| crystal | symmetry | system | theory | remark | result |
|---|---|---|---|---|---|
| Te | P3₁21, trigonal | substitutional Br atom (BrTe) | ML-HSE06 | further charges may be stable | transition level above valence band (+1/0) 0.51 eV |
| Al₈Cs₄Na₄Te₁₅S | P1, triclinic | (21̄0) slab | ML-r²SCAN | - | surface energy 0.26 J/m2 |
| a-Tm₂O₃–InSb interface | - | - | ML-r2SCAN with hybrid band edges | a learned potential made the glass; this method failed a lab check; 4f levels left out | electron barrier 3.01 eV |
| CuV3O8 | Cm | - | ML-r²SCAN | - | energy of formation -2.23 eV/atom |
| amorphous 77.5SiO₂·10.7Nb₂O₅·10.1BaO·1.7Y₂O₃ | - | - | ML-r2SCAN+rVV10 | a learned potential made the glass | Young's modulus 58 GPa |
| Pb(111) bonded to C(110) (diamond structure) | - | - | ML-r2SCAN+rVV10 | this method failed a lab check | work of separation 1.95 J/m² |
| ZnSe₀.₉₃₇₅S₀.₀₆₂₅/GaAs heterojunction, (110) orientation, at the in-plane lattice constant of GaAs | - | - | ML-HSE06 with spin–orbit coupling | this method failed a lab check | hole barrier from the first layer into the second -0.98 eV |
| lanthanum platinum silicide (LaPt₂Si₂) | P4/nmm, tetragonal | - | ML-r²SCAN | - | energy of formation -1.19 eV/atom |
| Zr(101̄0)/AgGaS₂(101) Schottky contact | - | - | ML-r2SCAN+rVV10 with HSE06 band edges | this method failed a lab check | electron barrier 0.59 eV |
| NbTaMgHg₃O₉ | P3m1, trigonal | - | ML-r²SCAN | - | static permittivity 55.5 |
| strontium gold fluoride (SrAu₂F₈) | C2/c, monoclinic | - | ML-r²SCAN | without LO-TO splitting | top optical phonon 618 cm-1 |
| yttrium cobalt germanide (Y₄CoGe₈) | Cm, monoclinic | - | ML-r²SCAN | - | phonon-limited resistivity at 300 K 63 μΩ cm |
| single-layer MoTe₂/Sc(0001) interface | - | - | ML-r2SCAN+rVV10 with HSE06 band edges | this method failed a lab check | electron barrier 0.60 eV |
| sodium indium fluoride (NaInF₄) | P3₁, trigonal | (101̄0) slab | ML-r²SCAN | - | surface energy 0.62 J/m2 |
| yttrium magnesium gold oxide (YMgAuO₄) | P2₁/c, monoclinic | - | ML-r²SCAN | - | hole mass 1.88 m_e |
| MgSiP2 | I-42d | Mg migration by the interstitial mechanism, charge: 2, path: the easiest | ML-r2SCAN on a learned potential's paths | - | migration barrier 0.31 eV |
| amorphous Ga65Si27Zn8 oxide | - | - | ML-r2SCAN+rVV10 | a learned potential made the glass | density 4.26 g/cm³ |
| CrPb gate electrode on a-HfO₂ | - | - | ML-r²SCAN | a learned potential made the glass; this method failed a lab check | effective work function 4.18 eV |
| P21/c Ca3WO6(10-1) on P63/mmc WSe2(0001) | - | - | ML-r2SCAN+rVV10 | this method failed a lab check | work of separation 0.36 J/m² |
| amorphous 45.8HfO₂·20.5In₂O₃·33.7TeO₂ | - | - | ML-r2SCAN+rVV10 | a learned potential made the glass | Young's modulus 91 GPa |
| Ge(110) covered by AlP(110) | - | - | ML-r2SCAN+rVV10 with HSE06 band edges | - | valence offset (film less substrate) -1.84 eV |
| Fe₆₈Co₂₁Cu₁₁ glass | - | - | ML-r²SCAN | a learned potential made the glass | density 7.99 g/cm³ |
| CdO(100) deposited on Pd₁₃Te₃(111) | - | - | ML-r2SCAN+rVV10 | this method failed a lab check | work of separation 1.58 J/m² |
| lithium indium chromium sulfide (LiInCr₄S₈) | F4̄3m, cubic | (110) slab, from the bulk band edges | ML-HSE06 | - | ionization energy 6.44 eV |